crystal; symmetry; theory; imaginary dielectric function ε_2 (interband only) at 0.75 eV
Mg3Cr3O8; R-3m; ML-r²SCAN+U; 1.93
ScPt8P2; C2/m; ML-r2SCAN meta-GGA; 50.7
tetragonal Si14Ge8As2Ir14Pd7; #139; ML-r2SCAN meta-GGA; 31.5
Ta2Nb3Te4; C2/m; ML-r2SCAN meta-GGA; 29.9
rhombohedral Mn2Pd4GeSn; #166; ML-r2SCAN meta-GGA; 25.6
orthorhombic CuRhMg; #62; ML-r2SCAN meta-GGA; 44.1
tetragonal Ni9Mn2Ta; #123; ML-r2SCAN meta-GGA; 47.3
orthorhombic Cu7CoHf32Ca8; #62; ML-r2SCAN meta-GGA; 46.5
La3Al; Pm-3m; ML-r2SCAN meta-GGA; 42.5
hexagonal GaCo2; #194; ML-r2SCAN meta-GGA; 38.4
monoclinic InLa4Te2Se; #10; ML-r²SCAN+rVV10; 22.8
orthorhombic ZrLuB2; #38; ML-r2SCAN meta-GGA; 19.3
monoclinic Pt4Rh2W; #12; ML-r2SCAN meta-GGA; 109
CaPd2Zn10; Fmmm; ML-r2SCAN meta-GGA; 79
MgNi2Pt9; P4/mmm; ML-r2SCAN meta-GGA; 82
rhombohedral Rh2Sm3; #148; ML-r2SCAN meta-GGA; 51